Surrogate-model predictions

{"formula": "α-quartz SiO2", "sg": "P3221", "case": "interstitial O atom with one F atom in place of a host O atom as its nearest neighbour", "xc": "ML-HSE06", "binding energy, neutral complex from neutral partners [eV]": 4.67}
{"formula": "wurtzite AlN", "sg": "P63mc", "case": "Mg_Al substitutional defect as a nearest neighbour of Cl on the N sublattice", "xc": "surrogate HSE06", "binding energy (positive if they attract) (Cl_N(+1) + Mg_Al(-1) → Cl_N–Mg_Al(0)) [eV]": 1.04}
{"formula": "zinc-blende AlAs", "case": "O substituting for As paired with Sr replacing an Al atom", "xc": "surrogate HSE06", "binding energy of the neutral pair [eV]": 2.77}
{"formula": "crystalline InGaZnO4, with Ga and Zn ordered in rows", "case": "Nb-on-Ga substitution adjacent to the F-on-O substitution", "xc": "ML-predicted HSE06", "binding energy (Fermi level at the valence band's top) [eV]": -0.73}
{"formula": "zinc-blende CdTe", "sg": "F-43m", "case": "W substituting for Cd next to As on the Te sublattice", "xc": "ML-predicted HSE06", "fixed-charge binding energy (q = -1) [eV]": 0.25}
{"formula": "rutile GeO2", "sg": "P42/mnm", "case": "Ag_Ge substitution next to substitutional C on the O sublattice", "xc": "surrogate HSE06", "binding energy evaluated at the conduction band's bottom [eV]": -1.64}
{"formula": "wurtzite GaN", "sg": "P63mc", "case": "Nb on Ga's site next to interstitial vanadium (V, which isn't a vacancy)", "xc": "estimated HSE06 hybrid DFT", "binding energy of the complex (energy cost of separating the pair) for (Nb_Ga–vanadium_i)²⁺ formed from Nb_Ga⁺ + vanadium_i⁺ [eV]": 0.38}
{"formula": "monoclinic ZrO2", "case": "C_Zr-F_O pair", "xc": "ML-predicted HSE06", "pair binding energy at total charge -4 [eV]": 1.37}
{"formula": "silicon", "case": "Co_i-Mn_i pair", "xc": "surrogate HSE06", "Fermi-level-dependent binding energy at mid-gap [eV]": 0.08}
{"formula": "cubic diamond (C)", "case": "S-on-C substitution and the Y_C substitutional defect side by side", "xc": "ML-estimated HSE06", "stabilization energy of the pair in S_C(+1) + Y_C(-1) → S_C–Y_C(0) [eV]": 2.27}
{"formula": "rhombohedral LaAlO3", "case": "Co at an interstitial site and P substituting for O on neighbouring sites", "xc": "ML-predicted HSE06", "energy released by the reaction P_O(+5) + Co_i(+3) → P_O–Co_i(+8) [eV]": -1.6}
{"formula": "zinc-blende GaAs", "sg": "F-43m", "case": "Y on the Ga site next to an extra, interstitial Ni atom", "xc": "ML-HSE06", "binding energy (Fermi level at the conduction band's bottom) [eV]": 0.16}